double perovskite strontium yttrium ruthenate, at a temperature of 300 K; ML-DFT (r2SCAN); heat-capacity-weighted anharmonic linewidth-to-frequency ratio in percent: 2.59
SrYCuSe₂S (Cmcm), at a temperature of 300 K; ML-DFT (r2SCAN); heat-capacity-weighted anharmonic linewidth-to-frequency ratio in percent: 2.41
BBiSnO₆ (P-31c), at a temperature of 300 K; ML-DFT (r2SCAN); heat-capacity-weighted anharmonic linewidth-to-frequency ratio in percent: 1.15
K₂H₁₄Pb₃O₁₄ (Immm), at a temperature of 300 K; ML-DFT (r2SCAN); heat-capacity-weighted anharmonic linewidth-to-frequency ratio in percent: 7.88
Mg₃SeTe₂ (Immm), at a temperature of 300 K; ML-DFT (r2SCAN); heat-capacity-weighted anharmonic linewidth-to-frequency ratio in percent: 4.98
CdHBr (P4/nmm), at a temperature of 300 K; ML-r²SCAN+rVV10; heat-capacity-weighted anharmonic linewidth-to-frequency ratio in percent: 7.04
PbC₂O₆ (P4₂/mnm), at a temperature of 300 K; ML-r²SCAN+U; heat-capacity-weighted anharmonic linewidth-to-frequency ratio in percent: 5.08
Re4SbAuO16 (C2/c), at 300 K; ML-r²SCAN+rVV10; heat-capacity-weighted anharmonic linewidth-to-frequency ratio in percent: 3.96